Estimates, from a fitted model

For each compound: ML-estimated linear thermal expansion coefficient [ppm/K]; ML-estimated thermal conductivity [W/(m K)]; ML-estimated modulus of compression [GPa]
HfNF, 8.1 6.2 180
In6Zr10Pb, 10.6 5.6 100